Output of a DFT surrogate for materials that may not exist (not calculations)

Calculations on DyMn8Si(01-12) (#148) with ML-r²SCAN yield a vacuum work function of 3.8 eV.

Calculations on non-crystalline Si0.43P0.4Ca0.17O2.03 with ML-r2SCAN+rVV10 (remark: a learned potential made the glass) yield a mass per unit volume of 2.5 g/cm3.

Calculations on Pt3B8S14 (#147) with ML-r2SCAN+rVV10 yield an effective hole mass of 1.4 m₀.

Calculations on AgCd2GaS4(102) (#121) (from the bulk band edges) with ML-HSE06 yield a VBM depth below vacuum of 6.6 eV.

With ML-r2SCAN+rVV10, we obtain for SbAsTeO2 (#160) an effective hole mass of 0.5 m₀.

Calculations on Hf3Ti6Mo2W4(110) (#139) with ML-RPBE yield a H adsorption energy (RPBE) of -1.0 eV.

Calculations on Al and C on each other's sites in Ca3AlAg2C6 (#194) (charge: 0) with ML-r²SCAN yield a total energy change on exchanging the positions of two nearby atoms of 3.3 eV.

With ML-r2SCAN+rVV10, we obtain for amorphous Se55Al26Zr19 oxynitride with 32% N (remark: a learned potential made the glass) a mass per unit volume of 4.4 g/cm3.

Calculations on ZrGe2S3O3 (P21/c) with ML-r2SCAN+D4 yield a predicted bandgap energy of 2.4 eV.

Calculations on TiTeMoC4S (#164) with ML-r²SCAN yield a ΔHf of -0.4 eV/atom.

With ML-r2SCAN+rVV10 with HSE06 band edges, we obtain for the ScPt3(100)/Cu2ZnGeSe4(001) interface (remark: this method failed a lab check) a Schottky barrier height for electrons of 0.2 eV.

Calculations on t-ZrO2(101) deposited on PtS(110) with ML-r2SCAN+rVV10 with HSE06 band edges yield a band offset VBM(ZrO2) − VBM(PtS) of -2.9 eV.

Calculations on InP(111)A deposited on Zn2SiO4(21-31), fit 2 with ML-r2SCAN+rVV10 with HSE06 band edges yield a band offset VBM(InP) − VBM(Zn2SiO4) of 2.6 eV.

With ML-r2SCAN+rVV10, we obtain for AgMg(110) on ZrO2(−111) (baddeleyite structure) (remark: this method failed a lab check) an interfacial cleavage energy of 1.1 J m-2.

With ML-r²SCAN, we obtain for amorphous Zr80P13Si7 (remark: a learned potential made the glass; the modulus is about 15% above a fully relaxed glass's) a tensile modulus of 101 GPa.

With ML-r²SCAN, we obtain for the (111) surface of ThPb2S6 (C2/c) a VBM depth below vacuum of 5.5 eV.

With ML-r²SCAN, we obtain for CaMn(AlO3)2(10-14) (#148) a ΔE_H* (r2SCAN) of -1.9 eV.

Calculations on the (001) surface of SrGe2B2 (Fddd) with ML-r²SCAN yield a vacuum work function of 3.4 eV.

Calculations on Mg2Ir(001) (#141) with ML-r²SCAN yield a surface energy of 1.0 J m-2.

Calculations on VPtCrO4 (#74) with ML-r2SCAN+U yield a ΔHf of -1.9 eV/atom.

Calculations on the point defect v(Nb)^0 in ZrNb4 (#12) (Nb-rich) with ML-r²SCAN yield a formation enthalpy of 2.3 eV.

Calculations on Zn0.125Cd0.875Se0.875Te0.125/Zn0.5Mg0.5S0.25Te0.75 on InAs(001) with ML-HSE06 + spin-orbit coupling (remark: this method failed a lab check) yield a band offset CBM(Zn0.5Mg0.5S0.25Te0.75) − CBM(Zn0.125Cd0.875Se0.875Te0.125) of 1.1 eV.

With an ML model of the study of adsorption in HSE06+D4 (starting from r2SCAN's structures), we obtain for Co18Ni14IrCu7(0001) (#160) a ΔE_ads of H (HSE06-D4) of -0.7 eV.

With ML-r2SCAN+rVV10, we obtain for a VNi3(112)/Ba2Nb5O9(001) stack (remark: this method failed a lab check) a work of separation (WoS) of 2.0 J m-2.

Calculations on the point defect H(i) in Cs2PbGe (#88) (in the growth that favours it most) with ML-r2SCAN with HSE06 band edges (remark: further charges may be stable) yield a defect formation energy E^f for a mid-gap Fermi level of 1.0 eV.

Calculations on RhCuAgZn (F-43m) with ML-r²SCAN yield a ΔHf of -0.1 eV/atom.

Calculations on Cu2ScCrO4 (#164) (at 300 K) with ML-r2SCAN+U yield a lattice thermal conductivity κ_pure of isotopically pure material of 34 W m-1 K-1.

Calculations on the junction between AlGaAs (25% Al) and AlAs, coherently strained to (001)-oriented InP with ML-HSE06 + spin-orbit coupling (remark: this method failed a lab check) yield a band offset VBM(Al0.25Ga0.75As) − VBM(AlAs) of 0.4 eV.

With ML-r²SCAN, we obtain for Co3ZnB2(20-1) (#12) a vacuum work function of 4.7 eV.

Calculations on ScRh3B2 (#191) with ML-r²SCAN yield an electron-phonon resistivity at 300 K of 34 μΩ·cm.

With ML-r2SCAN with HSE06's shift, we obtain for non-crystalline Hf0.82Lu0.11P0.07O1.98 (remark: a learned potential made the glass; this method failed a lab check) a predicted Tauc-plot optical bandgap of 5.5 eV.

Calculations on Rb2SnAs2S6 (#2) with ML-r2SCAN+rVV10 yield a predicted bandgap energy of 1.7 eV.